ML estimates for possibly hypothetical materials (not calculations):

With ML-HSE06 hybrid DFT, we obtain for substitutional germanium on the arsenic site (Ge_As) in cubic In₄As₃P (P-43m, no. 215) (remark: further charges may be stable) a (+/0) CTL above the VBM of 0.01 eV.

With ML-HSE06 hybrid DFT, we obtain for substitutional lead on the bismuth site (Pb_Bi) in monoclinic SrBi₂Al₄O₁₀ (P2₁/c, no. 14) (remark: further charges may be stable) a (+/0) CTL above the VBM of 0.94 eV.

Calculations on P vacancy in Ba3Bi2P4 (C2/c) with ML-HSE06 hybrid DFT (remark: further charges may be stable) yield a (+/0) CTL above the VBM of 0.88 eV.

With ML-r²SCAN with HSE06 band edges, we obtain for substitutional germanium on the boron site (Ge_B) in rhombohedral Sr₃(BO₃)₂ (R-3c, no. 167) (remark: further charges may be stable) a (+/0) CTL above the VBM of 2.58 eV.

Calculations on substitutional carbon on the nitrogen site (C_N) in tetragonal SrGeN₂ (I-42d, no. 122) with ML-r²SCAN with HSE06 band edges (remark: further charges may be stable) yield a (+/0) CTL above the VBM of 0.65 eV.

With ML-r²SCAN with HSE06 band edges, we obtain for interstitial Ti in BaTiO3 (Pm-3m) (remark: further charges may be stable) a (+/0) CTL above the VBM of 3.17 eV.

Calculations on substitutional niobium on the zirconium site (Nb_Zr) in rhombohedral SrZrO₃ (R-3c, no. 167) with ML-r²SCAN with HSE06 band edges (remark: further charges may be stable) yield a (+/0) CTL above the VBM of 4.22 eV.

Calculations on substitutional cerium on the indium site (Ce_In) in tetragonal InAsS₄ (I-4, no. 82) with ML-r²SCAN+rVV10 with HSE06 band edges (remark: further charges may be stable) yield a (+/0) CTL above the VBM of 1.14 eV.

Calculations on substitutional lanthanum on the strontium site (La_Sr) in hexagonal Sr₃GaN₃ (P6₃/m, no. 176) with ML-HSE06 hybrid DFT (remark: further charges may be stable) yield a (+/0) CTL above the VBM of 1.40 eV.

With ML-HSE06 hybrid DFT, we obtain for substitutional barium on the cadmium site (Ba_Cd) in tetragonal Cd₂TeSe (I-42d, no. 122) (remark: further charges may be stable) a (+/0) CTL above the VBM of 0.01 eV.

Calculations on substitutional chlorine on the selenium site (Cl_Se) in monoclinic Sb₂Se₃ (P2₁/c, no. 14) with ML-r²SCAN+rVV10 with HSE06 band edges (remark: further charges may be stable) yield a (+/0) CTL above the VBM of 1.22 eV.

Calculations on substitutional selenium on the arsenic site (Se_As) in rhombohedral KAsF₆ (R-3m, no. 166) with ML-DD-RSH-CAM (remark: further charges may be stable) yield a (+/0) CTL above the VBM of 7.13 eV.

Calculations on substitutional iodine on the oxygen site (I_O) in tetragonal BiVO₄ (I4₁/amd, no. 141) with ML-r²SCAN with HSE06 band edges (remark: further charges may be stable) yield a (+/0) CTL above the VBM of 2.69 eV.

With ML-r²SCAN with HSE06 band edges, we obtain for substitutional silicon on the gallium site (Si_Ga) in tetragonal GaAlP₂ (P-4m2, no. 115) (remark: further charges may be stable) a (+/0) CTL above the VBM of 2.20 eV.

With ML-HSE06 hybrid DFT, we obtain for substitutional zirconium on the scandium site (Zr_Sc) in cubic ScF₃ (Pm-3m, no. 221) (remark: further charges may be stable) a (+/0) CTL above the VBM of 7.61 eV.

Calculations on a native germanium interstitial (Geᵢ) in orthorhombic Ba₂GeO₄ (Pnma, no. 62) with ML-HSE06 hybrid DFT (remark: further charges may be stable) yield a (+/0) CTL above the VBM of 3.79 eV.